Machine-learning estimates, not calculations

crystal  system  method  result
wurtzite AlN  interstitial Ni in the first coordination shell of Ti on the Al sublattice  ML-estimated HSE06  E_B (neutral) 0.56 eV
quartz-type GeO2  Ta at a site normally held by Ge directly beside a single Fe interstitial  surrogate HSE06  energy released by the reaction Ta_Ge(+1) + Fe_i(+1) → Ta_Ge–Fe_i(+2) -0.7 eV
monoclinic HfO2  H interstitial paired with interstitial K  ML-predicted HSE06  complex binding energy with E_F at mid-gap -0.07 eV
wurtzite GaN  1NN complex of the Cr_i defect with an extra Ga atom between lattice sites  ML-estimated HSE06  fixed-charge binding energy for Cr_i(+1) + Ga_i(+3) → Cr_i–Ga_i(+4) -0.72 eV